Estimates from a network trained on simulations for real and hypothetical materials (not simulated directly).

[ML-DFT (r2SCAN)] amorphous SiO2–HfO2 dielectric stack incorporating a layer of Li–Zr–O with cation fractions of 75% Li and 25% Zr (remark: a learned potential made the glass; this method failed a lab check; the HfO2 is largely crystalline): threshold shift = -0.739 V
[ML-DFT (r2SCAN)] amorphous SiO2–HfO2 dielectric stack incorporating a layer of Sn–Gd–O with cation fractions of 75% Sn and 25% Gd (remark: a learned potential made the glass; this method failed a lab check; the HfO2 is largely crystalline): threshold shift = -0.120 V
[ML-DFT (r2SCAN)] amorphous SiO2–HfO2 dielectric stack incorporating a layer of Yb–Ga–O with cation fractions of 75% Yb and 25% Ga (remark: a learned potential made the glass; this method failed a lab check; the HfO2 is largely crystalline): threshold shift = -0.182 V
[ML-DFT (r2SCAN)] amorphous SiO2/HfO2 with an oxide layer of Ra (remark: a learned potential made the glass; this method failed a lab check; the HfO2 is largely crystalline): threshold shift = -1.120 V
[ML-DFT (r2SCAN)] amorphous SiO2/HfO2 stack with an oxide layer whose cations are 50% promethium and 50% niobium at a combined areal density of 10.9×10¹⁴ cm⁻² (remark: a learned potential made the glass; this method failed a lab check; the HfO2 is largely crystalline): threshold shift = -0.290 V
[ML-DFT (r2SCAN)] amorphous SiO2–HfO2 dielectric stack incorporating a layer of Ge–Ac–O with cation fractions of 75% Ge and 25% Ac (remark: a learned potential made the glass; this method failed a lab check; the HfO2 is largely crystalline): threshold shift = -0.255 V
[ML-DFT (r2SCAN)] amorphous SiO2/HfO2 with an oxide layer of W, at 10.9×10¹⁴ cations/cm² (remark: a learned potential made the glass; this method failed a lab check; the HfO2 is largely crystalline): threshold shift = -0.222 V
[ML-DFT (r2SCAN)] amorphous SiO2–HfO2 dielectric stack incorporating a layer of Ac–Na–O with cation fractions of 75% Ac and 25% Na (remark: a learned potential made the glass; this method failed a lab check; the HfO2 is largely crystalline): threshold shift = -0.920 V
[ML-DFT (r2SCAN)] amorphous SiO2/HfO2 stack with an oxide layer whose cations are 50% strontium and 50% holmium at a combined areal density of 10.9×10¹⁴ cm⁻² (remark: a learned potential made the glass; this method failed a lab check; the HfO2 is largely crystalline): threshold shift = -0.799 V
[ML-DFT (r2SCAN)] amorphous SiO2/HfO2 with an oxide layer of 75% Na and 25% B (remark: a learned potential made the glass; this method failed a lab check; the HfO2 is largely crystalline): threshold shift = -1.374 V
[ML-DFT (r2SCAN)] amorphous SiO2–HfO2 dielectric stack incorporating a layer of Sr–Pr–O with cation fractions of 50% Sr and 50% Pr (remark: a learned potential made the glass; this method failed a lab check; the HfO2 is largely crystalline): threshold shift = -0.937 V
[ML-DFT (r2SCAN)] amorphous SiO2/HfO2 with an oxide layer of 75% U and 25% Be (remark: a learned potential made the glass; this method failed a lab check; the HfO2 is largely crystalline): threshold shift = -0.142 V
[ML-DFT (r2SCAN)] amorphous SiO2–HfO2 dielectric stack incorporating a layer of Ac–V–O with cation fractions of 50% Ac and 50% V (remark: a learned potential made the glass; this method failed a lab check; the HfO2 is largely crystalline): threshold shift = -0.407 V
[ML-DFT (r2SCAN)] amorphous SiO2–HfO2 dielectric stack incorporating a layer of Ho–Ag–O with cation fractions of 75% Ho and 25% Ag (remark: a learned potential made the glass; this method failed a lab check; the HfO2 is largely crystalline): threshold shift = -0.659 V
[ML-DFT (r2SCAN)] amorphous SiO2–HfO2 dielectric stack incorporating a layer of Al–Yb–O with cation fractions of 50% Al and 50% Yb (remark: a learned potential made the glass; this method failed a lab check; the HfO2 is largely crystalline): threshold shift = -0.084 V
[ML-DFT (r2SCAN)] amorphous SiO2/HfO2 with a dipole layer of Be oxide (3.6×10¹⁴ cations/cm²) (remark: a learned potential made the glass; this method failed a lab check; the HfO2 is largely crystalline): threshold shift = 0.054 V